Note: every value here is a machine-learned estimate of the named method's result; none was calculated or measured. Some random noise has been added.

Turning to an extra Sc atom between lattice sites at the interface that Si(111) forms with Al (fcc) (remark: an idealized interface), the surrogate r2SCAN dopant segregation energy amounts to -2.87 eV.
The surrogate r2SCAN result for the segregation energy (minimum dopant energy over interface sites minus its energy within the semiconductor) of interstitial Ru at an interface site in the Lu5Si3 (relaxed from COD 7222809)/Si(001) stack (remark: an idealized interface) is -2.8 eV.
For a system consisting of one C atom in place of a host Si atom placed at the La5Si3-on-Si(001) interface (remark: an idealized interface), the surrogate r2SCAN energy of segregation (dopant at the optimal interface site minus dopant in the semiconductor) is -1.2 eV.
Within surrogate HSE06, the interstitial-to-cluster binding energy for interstitial vanadium held at a vacant site bordered by one Bi in substitutional positions in Si (remark: all defects neutral) comes to 2.6 eV.
Checked the surrogate r2SCAN+rVV10 relaxed work of separation (impurity left on the energetically preferred surface) for Mo(110)/ε-TaN-type TaN(11-20) with B impurities at 2.6e14 cm⁻² between film and substrate (remark: this method has passed no lab check, and failed one on pairs that react) and got 2.96 J/m2.
In the surrogate r2SCAN description of interstitial Au at the buried interface of Ba-covered SiGe(110) (remark: an idealized interface), the interface segregation energy (referenced to the dopant inside the semiconductor, negative if the best interface site attracts it) is -3.8 eV.
Property: neutral-state binding energy; system: Re at a site normally held by Si in the first coordination shell of the Fe_Ge substitutional defect in SiGe (F-43m); surrogate HSE06 value: 1.47 eV.
Checked the surrogate HSE06 pair binding energy (energy of the isolated neutral defects minus that of the neutral pair) for zinc-blende ZnTe containing Cl at an interstitial site and C on the Te sublattice as nearest neighbours and got about 1.86 eV.
Going by surrogate HSE06, the pair binding energy for a complex of interstitial F and Sb on the O sublattice at nearest-neighbour separation in α-Al2O3 (remark: all defects neutral) should be 1.9 eV.
The surrogate r2SCAN prediction for the segregation energy (negative when the best interface site is more stable than a site inside the semiconductor) of the S-on-Ge substitution at the boundary between Ge(001) and a film of Er3Si5 (remark: an idealized interface) is -3.7 eV.
In the case of Pt(001) deposited over 1.0e15 Cr atoms per square centimetre on scheelite-type SrMoO4(112) (remark: not checked against measurements), the relaxed separation energy per unit area from surrogate r2SCAN is 1.3 J/m².
The surrogate r2SCAN+rVV10 result for the relaxed work of adhesion of W(110) in contact with WO2(111) (tugarinovite structure) across an interface containing 8.2 atoms/nm² of Cr (remark: this method has passed no lab check, and failed one on pairs that react) is 2.7 J/m².
In the case of Mo at an interstitial site as a nearest neighbour of Hf occupying one Sn site in litharge-type SnO, the binding energy (separated minus paired, all defects neutral) from surrogate HSE06 is -0.38 eV.
For a substitutional P atom at an interface site in the TiN/Si(111) stack (remark: an idealized interface), the surrogate r2SCAN interfacial segregation energy (energy at the preferred interface site, taking the semiconductor interior as zero) is -1.0 eV.
For the Cr(110)/HfO2(111) (baddeleyite structure) interface with 12.3 Mn atoms per square nanometre (remark: this method failed a lab check: a work of adhesion's change between two substrates), surrogate r2SCAN+rVV10 gives the impurity-modified work of separation as 2.0 J/m².
Density functional theory with surrogate r2SCAN+rVV10 puts the work of separation for the interface between Ag(001) and Ta-ended 211 MAX-type Ta2AlC(0001) containing 10.2 B atoms per square nanometre (remark: this method has passed no lab check, and failed one on pairs that react) at 2.6 J/m².
